Surrogate-model predictions

[surrogate r2SCAN+rVV10] P6/mmm NbAu2(10-10) on P6/mmm YGa2(0001): W_sep = 3.46 J/m²
[surrogate r2SCAN+rVV10] V3B2(201)/CaO(100) (remark: this method failed a lab check: work of separation): W_sep = 1.23 J/m²
[surrogate r2SCAN+rVV10] KF(100)/BaS(100): W_sep = 0.37 J/m²
[surrogate r2SCAN+rVV10] Ag2O(100)/YPtSb(110): W_sep = 2.89 J/m²
[surrogate r2SCAN+rVV10] TeO2(110)/CaWO4(112): W_sep = 0.79 J/m²
[surrogate r2SCAN+rVV10] I4/mmm TaNi2(001) on P63/mcm Hf5Si3(10-10): W_sep = 4.74 J/m²
[surrogate r2SCAN+rVV10] RuO2(100)/TiW(100) [bcc (100)]: W_sep = 5.56 J/m²
[surrogate r2SCAN+rVV10] Pnnm RuP2(010) on Fm-3m LiCl(100): W_sep = 0.29 J/m²
[surrogate r2SCAN+rVV10] P-3m1 Ta2C(0001) on R-3m KPrO2(10-14) (remark: this method failed a lab check: work of separation): W_sep = 1.03 J/m²
[surrogate r2SCAN+rVV10] WC(10-10)/La2Si2O7(100) (remark: this method failed a lab check: work of separation): W_sep = 0.66 J/m²
[surrogate r2SCAN+rVV10] Cr(110)/CaTiO3(001) interface (remark: this method failed a lab check: a work of adhesion's change between two substrates): W_sep = 1.96 J/m²
[surrogate r2SCAN+rVV10] Mo3B2(110)/hexagonal MoTe2(0001) (remark: this method failed a lab check: work of separation): W_sep = 1.67 J/m²
[surrogate r2SCAN+rVV10] IrGe4(10-11)/HfH2(101): W_sep = 1.94 J/m²
[surrogate r2SCAN+rVV10] AlGaN2(100) [wurtzite (11-20)]/LaCuOS(101): W_sep = 1.24 J/m²
[surrogate r2SCAN+rVV10] Y2C(0001)/CuAl2(110): W_sep = 2.51 J/m²
[surrogate r2SCAN+rVV10] P6222 NbSi2(0001) on I4/mmm In(101): W_sep = 1.84 J/m²
[surrogate r2SCAN+rVV10] F-43m InSb(100) on Fm-3m CaSe(100): W_sep = 0.37 J/m²
[surrogate r2SCAN+rVV10] P-3m1 Li2CeP2(0001) on P-3m1 La2O2S(0001): W_sep = 1.37 J/m²
[surrogate r2SCAN+rVV10] LaRh(010)/cubic C(100) (remark: this method failed a lab check: work of separation): W_sep = 3.49 J/m²
[surrogate r2SCAN+rVV10] LaTe(100)/ZrW2(111): W_sep = 2.3 J/m²
[surrogate r2SCAN+rVV10] ZrMo2(110)/Rh(111): W_sep = 5.38 J/m²
[surrogate r2SCAN+rVV10] YCu5(10-10)/In2Ge2O7(010) (remark: this method failed a lab check: work of separation): W_sep = 2.77 J/m²
[surrogate r2SCAN+rVV10] P63mc KSnAs(10-10) on P63/mmc BaAgP(10-10): W_sep = 0.68 J/m²
[surrogate r2SCAN+rVV10] Cmcm ScGe(001) on Pbca HfO2(001) (remark: this method failed a lab check: work of separation): W_sep = 1.91 J/m²
[surrogate r2SCAN+rVV10] YbIn(100)/KLaS2(10-11) (remark: this method failed a lab check: work of separation): W_sep = 0.79 J/m²
[surrogate r2SCAN+rVV10] IrO2(110)/NdTe(100): W_sep = 3.01 J/m²
[surrogate r2SCAN+rVV10] CaTi2O4(001)/NaI(100) (remark: this method failed a lab check: work of separation): W_sep = 0.53 J/m²
[surrogate r2SCAN+rVV10] La2BiO2(101)/GaP(100) (remark: this method failed a lab check: work of separation): W_sep = 1.1 J/m²
[surrogate r2SCAN+rVV10] P63/mmc NiAs(10-10) on Fddd RuAl2(001) (remark: this method failed a lab check: work of separation): W_sep = 2.05 J/m²
[surrogate r2SCAN+rVV10] CaZn2P2(0001)/CaI2(0001): W_sep = 0.22 J/m²
[surrogate r2SCAN+rVV10] Ag2GeS3(110)/HgCdO2(100): W_sep = 0.8 J/m²
[surrogate r2SCAN+rVV10] P63/mmc Ti(10-11) on Pm-3m Pd3Sn(110): W_sep = 4.53 J/m²